Surrogate-model predictions

Q: What does surrogate HSE06 hybrid DFT give for C on Si's site next to interstitial Li in alpha-quartz SiO2 (P3221)?
A: The binding energy (positive if they attract) (C_Si(0) + Li_i(-1) → C_Si–Li_i(-1)) is 2.17 eV.

Q: What does ML-estimated HSE06 hybrid DFT give for the (Cl<sub>i</sub> + P<sub>N</sub>) complex in wurtzite gallium(III) nitride (P6<sub>3</sub>mc)?
A: The binding energy (positive if they attract) (Fermi level at the conduction band's bottom) is 0.21 eV.

Q: What does ML-estimated HSE06 hybrid DFT give for the (Be<sub>i</sub> + Y<sub>Ga</sub>) complex in β-gallium(III) oxide (C2/m)?
A: The binding energy (positive if they attract) (Fermi level at the host's own trapped hole's level) is 0.09 eV.

Q: What does surrogate HSE06 hybrid DFT give for Cu on Hf's site next to a vacancy of O in HfSiO4 (I41/amd)?
A: The binding energy (positive if they attract) (Fermi level at the conduction band's bottom) is -1.36 eV.

Task: estimate the surrogate HSE06 hybrid DFT result for the (S<sub>P</sub> + C<sub>In</sub>) complex in zinc-blende indium(III) phosphide.
Answer: binding energy (positive if they attract) (between neutral defects) 1.22 eV

Q: What does ML-estimated HSE06 hybrid DFT give for the (Be<sub>i</sub> + O<sub>C</sub>) complex in cubic diamond (carbon)?
A: The binding energy (positive if they attract) (between neutral defects) is 3.77 eV.

Q: What does ML-predicted HSE06 hybrid DFT give for C on B's site next to Ti on B's site in h-BN (P63/mmc)?
A: The binding energy (positive if they attract) (C_B(0) + Ti_B(0) → C_B–Ti_B(0)) is 0.87 eV.

Task: estimate the ML-HSE06 hybrid DFT result for the (La<sub>Ga</sub> + Al<sub>In</sub>) complex in monoclinic IGZO (InGaZnO<sub>4</sub>) (P2/m) (ordered alloy).
Answer: binding energy (positive if they attract) (Al_In(0) + La_Ga(+1) → Al_In–La_Ga(+1)) 0.44 eV

Task: estimate the ML-HSE06 hybrid DFT result for the (V<sub>W</sub> + Se<sub>S</sub>) complex in tungstenite (tungsten disulphide) (P6<sub>3</sub>/mmc).
Answer: binding energy (positive if they attract) (Se_S(0) + v_W(-3) → Se_S–v_W(-3)) 0.16 eV

Task: estimate the ML-estimated HSE06 hybrid DFT result for Si on In's site next to interstitial Mn in bixbyite In2O3 (Ia-3).
Answer: binding energy (positive if they attract) (Si_In(+1) + Mn_i(0) → Si_In–Mn_i(+1)) 0.68 eV

Q: What does estimated HSE06 hybrid DFT give for the (Ti<sub>Ge</sub> + Cl<sub>O</sub>) complex in rutile germania (P4<sub>2</sub>/mnm)?
A: The binding energy (positive if they attract) (Cl_O(+1) + Ti_Ge(0) → Cl_O–Ti_Ge(+1)) is 0.04 eV.

Task: estimate the ML-predicted HSE06 hybrid DFT result for P on Si's site next to Zn on Si's site in beta-Si3N4 (P63/m).
Answer: binding energy (positive if they attract) (Fermi level at the conduction band's bottom) -2.04 eV

Task: estimate the estimated HSE06 hybrid DFT result for N on O's site next to a vacancy of O in monoclinic HfO2 (P21/c).
Answer: binding energy (positive if they attract) (between neutral defects) 2.88 eV

Task: estimate the ML-predicted HSE06 hybrid DFT result for Sc on Zn's site next to interstitial H in wurtzite ZnO (P63mc).
Answer: binding energy (positive if they attract) (Sc_Zn(+1) + H_i(+1) + 2 e⁻ → Sc_Zn–H_i(0)) -0.38 eV

Task: estimate the estimated HSE06 hybrid DFT result for the (F<sub>i</sub> + As<sub>Al</sub>) complex in alpha-aluminum oxide (R-3c).
Answer: binding energy (positive if they attract) (Fermi level at mid-gap) 0.76 eV

Q: What does ML-predicted HSE06 hybrid DFT give for the (Ta<sub>Ga</sub> + B<sub>In</sub>) complex in CuAu-I ordered In<sub>0.5</sub>Ga<sub>0.5</sub>As (P-4m2) (ordered alloy)?
A: The binding energy (positive if they attract) (B_In(0) + Ta_Ga(+1) → B_In–Ta_Ga(+1)) is 0.1 eV.

Q: What does ML-predicted HSE06 hybrid DFT give for the (Be<sub>Al</sub> + As<sub>N</sub>) complex in wurtzite aluminum nitride (P6<sub>3</sub>mc)?
A: The binding energy (positive if they attract) (As_N(+3) + Be_Al(0) → As_N–Be_Al(+3)) is 2.83 eV.

Task: estimate the ML-estimated HSE06 hybrid DFT result for the (Te<sub>P</sub> + Ge<sub>Ga</sub>) complex in zinc-blende gallium(III) phosphide.
Answer: binding energy (positive if they attract) (between neutral defects) -0.12 eV

Task: estimate the ML-estimated HSE06 hybrid DFT result for the (Ti<sub>Be</sub> + C<sub>O</sub>) complex in wurtzite beryllia.
Answer: binding energy (positive if they attract) (Fermi level at the valence band's top) -3.45 eV

Q: What does ML-estimated HSE06 hybrid DFT give for the (N<sub>i</sub> + Nb<sub>Mo</sub>) complex in 2H-molybdenum disulphide (P6<sub>3</sub>/mmc)?
A: The binding energy (positive if they attract) (Nb_Mo(-1) + N_i(+1) → Nb_Mo–N_i(0)) is 0.75 eV.

Q: What does ML-HSE06 hybrid DFT give for the (V<sub>Si</sub> + Si<sub>C</sub>) complex in 4H-silicon carbide?
A: The binding energy (positive if they attract) (Si_C(+1) + v_Si(0) + h⁺ → Si_C–v_Si(+2)) is 3.52 eV.

Task: estimate the ML-estimated HSE06 hybrid DFT result for the (P<sub>Hf</sub> + Ga<sub>Hf</sub>) complex in monoclinic ordered Hf<sub>0.5</sub>Zr<sub>0.5</sub>O<sub>2</sub> (Pc) (ordered alloy).
Answer: binding energy (positive if they attract) (Ga_Hf(-1) + P_Hf(-1) → Ga_Hf–P_Hf(-2)) 0.27 eV

Q: What does estimated HSE06 hybrid DFT give for the (Mg<sub>Y</sub> + Al<sub>Y</sub>) complex in cubic yttria (Ia-3)?
A: The binding energy (positive if they attract) (Al_Y(0) + Mg_Y(0) → Al_Y–Mg_Y(0)) is 0.56 eV.

Q: What does ML-predicted HSE06 hybrid DFT give for the (In<sub>Zr</sub> + Al<sub>Si</sub>) complex in zircon (ZrSiO<sub>4</sub>)?
A: The binding energy (positive if they attract) (Al_Si(0) + In_Zr(0) → Al_Si–In_Zr(0)) is 0.61 eV.

Q: What does estimated HSE06 hybrid DFT give for Na on Sr's site next to interstitial Co in tetragonal SrTiO3 (I4/mcm)?
A: The binding energy (positive if they attract) (Na_Sr(-1) + Co_i(+2) → Na_Sr–Co_i(+1)) is 0.34 eV.

Q: What does ML-estimated HSE06 hybrid DFT give for the (Li<sub>i</sub> + Ga<sub>W</sub>) complex in 2H-tungsten diselenide?
A: The binding energy (positive if they attract) (between neutral defects) is 1.8 eV.

Task: estimate the estimated HSE06 hybrid DFT result for the (Mo<sub>Ga</sub> + B<sub>Ga</sub>) complex in zinc-blende gallium(III) arsenide (F-43m).
Answer: binding energy (positive if they attract) (between neutral defects) 0.07 eV

Task: estimate the ML-HSE06 hybrid DFT result for Be on Si's site next to interstitial Be in diamond cubic Si (Fd-3m).
Answer: binding energy (positive if they attract) (between neutral defects) 3.39 eV

Q: What does ML-predicted HSE06 hybrid DFT give for the (Li<sub>i</sub> + In<sub>Sn</sub>) complex in cassiterite (stannic oxide)?
A: The binding energy (positive if they attract) (between neutral defects) is 2.89 eV.

Q: What does estimated HSE06 hybrid DFT give for the (Zr<sub>Cd</sub> + Ti<sub>Cd</sub>) complex in zinc-blende cadmium telluride (F-43m)?
A: The binding energy (positive if they attract) (Ti_Cd(+2) + Zr_Cd(+2) → Ti_Cd–Zr_Cd(+4)) is -0.99 eV.

Task: estimate the ML-predicted HSE06 hybrid DFT result for the (Cd<sub>Si</sub> + C<sub>O</sub>) complex in orthorhombic disilicon dinitride oxide (Si<sub>2</sub>N<sub>2</sub>O) (Cmc2<sub>1</sub>).
Answer: binding energy (positive if they attract) (C_O(-2) + Cd_Si(-2) → C_O–Cd_Si(-4)) -2.23 eV

Task: estimate the ML-estimated HSE06 hybrid DFT result for the (Nb<sub>Ce</sub> + Cd<sub>Ce</sub>) complex in ceria (cerium dioxide).
Answer: binding energy (positive if they attract) (Cd_Ce(+1) + Nb_Ce(+1) → Cd_Ce–Nb_Ce(+2)) 0.49 eV